Estimated by a model fitted to DFT

compound & theory & remark & result \\
\hline
zirconium dihydride (101) covered by Pd$_{4}$Se(100) & ML-r²SCAN+rVV10 & - & work of interfacial separation 3.1 J m⁻² \\
tellurium dioxide (101) covered by TlAgTe(001) & ML-r²SCAN+rVV10 & - & work of interfacial separation 0.6 J m⁻² \\
scandium(III) telluride (001) covered by gallium arsenide (110) & ML-r²SCAN+rVV10 & - & work of interfacial separation 1 J m⁻² \\
lithium(110) covered by titanium disilicide (001) (Cmcm) & ML-r²SCAN+rVV10 & - & work of interfacial separation 1.8 J m⁻² \\
Pnma Ni3B(010) on Pnma Ru4Si3(010) & ML-r²SCAN+rVV10 & - & work of interfacial separation 4.5 J m⁻² \\
Co$_{2}$MnAl(100) covered by titanium disilicide (010) (Cmcm) & ML-r²SCAN+rVV10 & - & work of interfacial separation 4.1 J m⁻² \\
calcium zirconate (100) covered by NdPt$_{2}$(110) & ML-r²SCAN+rVV10 & this method failed a lab check: work of separation & work of interfacial separation 1.8 J m⁻² \\
Al(001) on NaCl(001) (rock salt structure) & ML-r²SCAN+rVV10 & this method failed a lab check: a work of adhesion's change between two substrates & work of separation (WoS) 0.3 J m⁻² \\
hafnium disulfide (0001) covered by vanadium pentoxide (001) & ML-r²SCAN+rVV10 & - & work of interfacial separation 0.2 J m⁻² \\
silicon(100) covered by YCu$_{5}$(10$\bar{1}$0) & ML-r²SCAN+rVV10 & this method failed a lab check: work of separation & work of interfacial separation 3.1 J m⁻² \\
ZrMo$_{2}$(100) covered by tantalum nitride (10$\bar{1}$1) (P$\bar{6}$m2) & ML-r²SCAN+rVV10 & - & work of interfacial separation 4.3 J m⁻² \\
Y$_{2}$BiO$_{2}$(101) covered by HoHg(110) & ML-r²SCAN+rVV10 & - & work of interfacial separation 1.7 J m⁻² \\